Surrogate-model predictions for known or invented materials (not calculations).

According to ML-DFT-r2SCAN, LiBS2 (I-42d) has a maximum effective transverse piezoelectric coefficient e_31,f of 0.43 C/m2. According to ML-DFT-r2SCAN, Sr3(BO3)(PO4) (P63mc) has a maximum effective transverse piezoelectric coefficient e_31,f of 0.325 C/m2. At the ML-DFT-r2SCAN level, CaMg7O8 (P3m1) shows a maximum effective transverse piezoelectric coefficient e_31,f of 1.66 C/m2. According to ML-r2SCAN and HSE06, NpNbRe2P6O24 (P1) has a maximum effective transverse piezoelectric coefficient e_31,f of 0.302 C/m2. At the ML-r2SCAN+rVV10 and r2SCAN level, Ba2AlGaS5 (Cmc21) shows a maximum effective transverse piezoelectric coefficient e_31,f of 0.37 C/m2. At the ML-DFT-r2SCAN level, Sr2NbO(PO4)2F (P21) shows a maximum effective transverse piezoelectric coefficient e_31,f of 0.116 C/m2. According to ML-DFT-r2SCAN, BiYS3 (R3m) has a maximum effective transverse piezoelectric coefficient e_31,f of 0.74 C/m2. According to ML-r2SCAN+rVV10 and r2SCAN, Mo2SeO3 (Cm) has a maximum effective transverse piezoelectric coefficient e_31,f of 0.61 C/m2.